Machine-learning estimates, not calculations

With estimated r2SCAN+rVV10, we obtain for cubic silver(111) on top of cubic trinickel silicide (110) a work of separation per unit area of 2.77 J/m^2.
With estimated r2SCAN+rVV10, we obtain for cubic dysprosium dihydride (110) on top of orthorhombic thorium disulfide (100) (remark: this method failed a lab check: work of separation) a work of separation per unit area of 1.19 J/m^2.
With estimated r2SCAN+rVV10, we obtain for the interface between ruthenium aluminide (110) and anti-CdI2-structured diniobium carbide (0001) (remark: this method has passed no lab check, and failed one on pairs that react) an interface separation energy of 5.04 J/m^2.
With estimated r2SCAN+rVV10, we obtain for tetragonal diplatinum silicide (101) on top of titanium disilicide (001) (Cmcm) a work of separation per unit area of 2.9 J/m^2.